Machine-learning estimates, not calculations

- fcc Al(111)/orthorhombic SrSn(010): ML-estimated r2SCAN+rVV10 interface separation energy 0.9 J/m2
- tetragonal Ni$_3$P(110)/bcc Cr(100): ML-estimated r2SCAN+rVV10 interface separation energy 3.8 J/m2
- Pb(111)/Hf-terminated SrHfO$_3$(010): ML-estimated r2SCAN+rVV10 (remark: this method failed a lab check: a work of adhesion's change between two substrates) work of interfacial separation per unit area 0.6 J/m2
- cubic LaPd$_3$(100)/fcc Rh(111): ML-estimated r2SCAN+rVV10 interface separation energy 3.6 J/m2
- hexagonal Cd(10$\bar{1}$0)/L12 VRh$_3$(100): ML-estimated r2SCAN+rVV10 interface separation energy 3.3 J/m2
- monoclinic ZnSiO$_3$(110)/orthorhombic Sr$_3$GeO(010): ML-estimated r2SCAN+rVV10 interface separation energy 1.2 J/m2
- P63/mmc Ti2InN(10-10) on P42/mnm IrO2(100): ML-estimated r2SCAN+rVV10 interface separation energy 4 J/m2
- hexagonal MnAs(10$\bar{1}$0)/TiO$_2$(101) [P4$_2$/mnm]: ML-estimated r2SCAN+rVV10 (remark: this method failed a lab check: work of separation) interface separation energy 0.5 J/m2